Output of a DFT surrogate for real and hypothetical materials (not first-principles results).

| formula | space group | system | theory | remark | result |
|---|---|---|---|---|---|
| Si12H7N2O7Pr | Cc | - | ML-r2SCAN+rVV10 | - | bulk modulus 38.6 GPa |
| In2TiF6 | C2/m | - | ML-HSE06 hybrid DFT | - | predicted band gap 2.39 eV |
| TbNi4Cu | Cmmm | - | ML-DFT (PBEsol) | - | E_form -0.32 eV/atom |
| Y16Ge24Ir21Rh7 | Amm2 | - | ML-r2SCAN meta-GGA | - | predicted band gap 0.00 eV |
| HfTiMoCo | P4mm | (110) slab | ML-RPBE | - | hydrogen adsorption energy calculated with the RPBE functional -0.89 eV |
| CaSn(PO4)2 | C2/c | (10-1) surface | ML-r2SCAN meta-GGA | - | specific surface energy 0.75 J/m2 |
| film of largely disordered Al3Ru on amorphous HfO2, interfacial oxygen 7 nm⁻² | - | - | ML-r2SCAN meta-GGA | a learned potential made the glass; this method failed a lab check | effective metal work function 3.56 eV |
| non-crystalline Te0.46Se0.44As0.1 | - | - | ML-r2SCAN+D3 | a learned potential made the glass | formation energy E_f 0.08 eV/atom |